Calculated results with some random noise added

At the approximate HSE06 level, the Cu interstitial immediately neighbouring substitutional Zr on the Hf site in monoclinic HfO2 shows a binding energy (Fermi level at the host's own trapped hole's level) of 0.24 eV.